Surrogate-model predictions

Task: estimate the ML-predicted r2SCAN+rVV10 result for TiGa₃ (001) on NiGe (001).
Answer: work of separation W_sep 2.6 J m-2